non-crystalline Si0.56Na0.28Ba0.08P0.08O1.54 by ML-r2SCAN+rVV10 (remark: a learned potential made the glass) -> density ρ 2.67 g/cm3
La2ScNi9 (0001) in R-3m by ML-DFT (r2SCAN) -> work function Φ 2.67 eV
LaCa2Nb in P4/mmm by ML-DFT (r2SCAN) -> incompressibility 28.3 GPa
La2Mg8Sb4Pd3Au2 (-111) in P1 by ML-DFT (PBEsol) -> work function Φ 3.81 eV
amorphous HfSiO4 covered by Sr3Mo by ML-DFT (r2SCAN) (remark: a learned potential made the glass) -> ideal work of separation with unrelaxed surfaces 2.67 J/m^2
Fe6Ge5Ga in Cmmm by ML-DFT (r2SCAN) -> predicted band gap 0.00 eV
Na2KVSe3S in Pnma by ML-r2SCAN+rVV10 -> predicted band gap 1.43 eV
Cd(0001) on Sr-ended SrHfO3(010) (orthorhombic perovskite structure) by ML-r2SCAN+rVV10 with HSE06 band edges -> barrier height ΦBn 2.66 eV
La7YCr28In4N32 in P63mc by ML-DFT (r2SCAN) -> predicted band gap 0.00 eV
GdNdMo2O6 in Pm by ML-r2SCAN+U -> electron effective mass 3.1 m0
LiCuGeSe3 (111) in Cc by ML-DFT (r2SCAN) -> γ_surf 0.37 J/m^2
Rb2V3Te2Se5S2 in P21/c by ML-r2SCAN+rVV10 -> elastic shear modulus 9.1 GPa
Ni(111)/KCl(001) by ML-r2SCAN+rVV10 with HSE06 band edges -> barrier height ΦBn 2.65 eV
NaGePSe (0001) in R3m by ML-RPBE -> sulfur adsorption energy calculated with the RPBE functional 0.07 eV
GeBi4Te7 in P-3m1, Ge migration by the interstitial mechanism, charge: 2, path: the easiest by ML-HSE06 on a learned potential's paths -> barrier height for migration 1.03 eV
non-crystalline Hf0.41B0.32Sc0.27O1.705 by ML-r2SCAN+rVV10 (remark: a learned potential made the glass) -> density ρ 6.04 g/cm3
Pnma CaZrO3(010) on P-4m2 AlInP2(100) [zincblende (110)], fit 4 by ML-r2SCAN+rVV10 (remark: this method failed a lab check) -> separation work 1.35 J/m^2
InxGa1−xAs (x = 0.5)/ZnSe1−xTex (x = 0.0625) heterojunction (substrate: GaAs(001)) by ML-HSE06 + SOC (remark: this method failed a lab check) -> barrier height for holes going from the first layer to the second layer 0.92 eV
TaMnRuGe in F-43m by ML-DFT (r2SCAN) -> predicted band gap 0.24 eV
BiGa7Se20 in Cm by ML-r2SCAN+rVV10 -> Tr(κL)/3 of the isotopically pure material at 300 K (BTE, r2SCAN functional) 1.35 W/mK
BeWO4 in I41/amd by ML-DFT (r2SCAN) -> predicted band gap 2.62 eV
Li(110) on SnO(001) (litharge structure) by ML-r2SCAN+rVV10 with HSE06 band edges -> barrier height ΦBn -0.49 eV
C10H12ScN6O2PdS4 in P-1 by ML-r2SCAN+rVV10 (remark: without LO-TO splitting) -> maximum zone-center phonon frequency (no LO-TO splitting) 3578 cm⁻¹
Mn3Ni4Cd in P4/mmm by ML-DFT (r2SCAN) -> incompressibility 144 GPa